ML-r2SCAN meta-GGA gives Au15TaIn4S20 in R3m a cohesive energy of 3.46 eV/atom. ML-r2SCAN meta-GGA gives Au₂BaGa in Pnma, orthorhombic a mean sound speed of 1.59 km/s. ML-r2SCAN meta-GGA gives the (112) CaCuFTe surface in P4/nmm, tetragonal an energy of occupied surface states above the valence band maximum of 0.435 eV. ML-r2SCAN meta-GGA gives AuNbTa₄ in P4/mmm, tetragonal a formation energy per atom including spin-orbit coupling of -0.06 eV/atom.